ML-r²SCAN+rVV10 with HSE06 band edges gives Pd(001) on TiO2(001) (anatase structure) an electron barrier height of 0.64 eV.

ML-r²SCAN with HSE06 band edges predicts that TaPt₂/β-Ga₂O₃ (001) (remark: this method failed a lab check) has an electron barrier height of 0.31 eV.

ML-DFT (r2SCAN) gives the Co₃Pb–amorphous HfO₂ interface (remark: a learned potential made the glass; this method failed a lab check) an eWF of 4.28 eV.

ML-r²SCAN+rVV10 with HSE06 band edges predicts that the 1L-TiS₃/Sn (100) interface (remark: this method failed a lab check) has an electron barrier height of 0.23 eV.

ML-r²SCAN+rVV10 with HSE06 band edges gives P-3m1 SiTe2(10-10) on F-43m AlSb(110) (remark: this method failed a lab check) an electron barrier height of 1.00 eV.

an ML model of a dielectric-dependent hybrid with spin–orbit coupling predicts that the LaInO₃–AgNbO₃ heterointerface on a (001) SrTiO₃ substrate (remark: this method failed a lab check) has a ΔE_v (first layer relative to the second layer) of -0.62 eV.

ML-r²SCAN+rVV10 gives BaMg₂As₂ (0001) (P3̄m1) on FePd (100) (P4/mmm), coincidence cell 3 (remark: this method failed a lab check) a separation work of 2.16 J/m^2.

ML-r²SCAN+rVV10 gives amorphous La38Ta29Zr20B13 oxide (remark: a learned potential made the glass) a formation energy E_f of -3.42 eV/atom.

ML-r²SCAN+rVV10 predicts that a neutral missing K atom (v_K) in K₂PaBr₆ [#136] (K-rich chemical potentials) has an E_form of 3.09 eV.

ML-DFT (r2SCAN) predicts that a neutral missing Zn atom (v_Zn) in BeZnSi₂As₄ [#82] (Zn-rich chemical potentials) has an E_form of 2.80 eV.

ML-r²SCAN+rVV10 with HSE06 band edges gives Fd-3m MgRh2O4(100) on I41/a AgTcO4(001) a ΔE_v (film relative to the substrate) of 0.89 eV.

ML-DFT (r2SCAN) predicts that a-Zr-Ni-Si (39 at.% Ni and 5 at.% Si, balance Zr) (remark: a learned potential made the glass; the modulus is about 15% above a fully relaxed glass's) has a Young's modulus of 86 GPa.

ML-DFT (r2SCAN) predicts that Sc₂TaN₃(0001) surface [#194] has a work function φ of 3.63 eV.

ML-r²SCAN+rVV10 predicts that Bi₂Te₂S [#166] has an orientation-averaged linear expansion coefficient α(300 K) of 13.8 ppm/°C.

ML-r²SCAN+rVV10 predicts that bilayer WCu₂Te₄ (remark: this method failed a lab check) has an interfacial work of separation of 0.338 J/m^2.

ML-DFT (r2SCAN) gives ScRuGa₅ [#123] a ΔH_f of -0.50 eV/atom.